Estimates for ideal, clean interfaces

Within surrogate r2SCAN+rVV10, Y-terminated aluminium diboride-type YB<sub>2</sub>(0001) with a Cr(110) overlayer (remark: this method has passed no lab check, and failed one on pairs that react) is found to have a W<sub>sep</sub> of 3.05 J m-2.
Within surrogate r2SCAN+rVV10, an ErMg(100) [Pm-3m]/NbRu(101) [P4/mmm] junction is found to have a W<sub>sep</sub> of 3.22 J m-2.
Within surrogate r2SCAN+rVV10, a TiSi<sub>2</sub>(021) [Cmcm]/Nb<sub>2</sub>AlC(0001) [P6<sub>3</sub>/mmc] junction is found to have a W<sub>sep</sub> of 4.18 J m-2.
Within surrogate r2SCAN+rVV10, a LaP(100) [Fm-3m]/SrCaGe(100) [Pnma] junction is found to have a W<sub>sep</sub> of 0.8 J m-2.
Within surrogate r2SCAN+rVV10, MnP-type PdSi(111) with a RuAl(110) overlayer (remark: this method has passed no lab check, and failed one on pairs that react) is found to have a W<sub>sep</sub> of 3.59 J m-2.
Amm2 KNbO3(100) on R-3m La2GeI2(0001) was studied in surrogate r2SCAN+rVV10, where its W<sub>sep</sub> equals 0.26 J m-2.
Within surrogate r2SCAN+rVV10, Pm-3m VTc(100) on Ia-3 Sc2O3(100) (remark: this method failed a lab check: work of separation) is found to have a W<sub>sep</sub> of 1.73 J m-2.
an AgTcO<sub>4</sub>(112) [I4<sub>1</sub>/a]/Zn<sub>3</sub>Mo<sub>2</sub>O<sub>9</sub>(001) [P2<sub>1</sub>/m] junction was studied in surrogate r2SCAN+rVV10, where its W<sub>sep</sub> equals 0.75 J m-2.
Within surrogate r2SCAN+rVV10, Cmcm BaPd(010) on F-43m BeSe(110) (remark: this method failed a lab check: work of separation) is found to have a W<sub>sep</sub> of 0.58 J m-2.
Within surrogate r2SCAN+rVV10, a TbHg(100) [Pm-3m]/GdNbO<sub>4</sub>(010) [C2/c] junction (remark: this method failed a lab check: work of separation) is found to have a W<sub>sep</sub> of 1.89 J m-2.
Within surrogate r2SCAN+rVV10, a SrPd<sub>2</sub>(111) [Fd-3m]/Ba<sub>3</sub>P<sub>2</sub>O<sub>8</sub>(0001) [R-3m] junction (remark: this method failed a lab check: work of separation) is found to have a W<sub>sep</sub> of 1.25 J m-2.
I4/mmm TaNi2(110) on C2/m As2Te3(001) was studied in surrogate r2SCAN+rVV10 (remark: this method failed a lab check: work of separation), where its W<sub>sep</sub> equals 2.46 J m-2.
Within surrogate r2SCAN+rVV10, a TaNi<sub>2</sub>(001) [I4/mmm]/GaN(100) [F-43m] junction (remark: this method failed a lab check: work of separation) is found to have a W<sub>sep</sub> of 5.74 J m-2.
Within surrogate r2SCAN+rVV10, a Nb<sub>5</sub>Te<sub>4</sub>(100) [I4/m]/Pd(100) [Fm-3m] junction is found to have a W<sub>sep</sub> of 1.91 J m-2.
a Ta<sub>5</sub>Ge<sub>3</sub>(101) [I4/mcm]/Ge<sub>2</sub>ON<sub>2</sub>(100) [Cmc2<sub>1</sub>] junction was studied in surrogate r2SCAN+rVV10 (remark: this method failed a lab check: work of separation), where its W<sub>sep</sub> equals 3.51 J m-2.
Within surrogate r2SCAN+rVV10, Pm-3m HoRh(110) on Pm-3m Pd3Sn(111) is found to have a W<sub>sep</sub> of 2.91 J m-2.